A fitted model's guesses for possibly hypothetical materials

tetragonal C2LaSc in P42/mmc; ML-r²SCAN; average linear thermal expansivity at T = 300 K: 8 ppm/K